Surrogate-model predictions

With ML-r²SCAN+rVV10, we obtain for tetragonal TaAs (001) on an orthorhombic SrNbO3 (010) substrate an ideal work of separation (W_sep) of 1.15 J/m^2.
Calculations on cubic Cu (111) on a hexagonal LaGa2 (10-12) substrate with ML-r²SCAN+rVV10 yield an ideal work of separation (W_sep) of 2.26 J/m^2.